Estimates, from a fitted model

compound | ML-estimated temperature of fusion [K]
La2.4Ca0.6Te4 | 1800
LiCSN | 550
CsSnSb (P6_3mc) | 870
Nb2S5 | 1300
ClF (chlorine monofluoride) | 180
Ge7Ru3 (Im-3m) | 1500
GdSc | 1500
BaNi3 | 1300